Calculated results with some random noise added

| Compound | Space group | System | Method | Remark | Result |
|---|---|---|---|---|---|
| monoclinic hafnia | P21/c | complex of C replacing O and Ta replacing Hf (C_O–Ta_Hf) | approximate HSE06 hybrid DFT | the host may rearrange around C_O–Ta_Hf(+5); C_O–Ta_Hf(+5) may not be converged | transition level ε(5+/4+) measured from the VBM 2.27 eV |
| Al2O3 | R-3c | Fe migration by the vacancy mechanism, corundum, on Al's site, paired with a vacancy of Al, charge -3, unpaired electrons: 5 | approximate r2SCAN meta-GGA | 1 of the search's elastic bands or relaxations gave no result, which could hide a lower path | barrier to long-range migration in three dimensions 1.92 eV |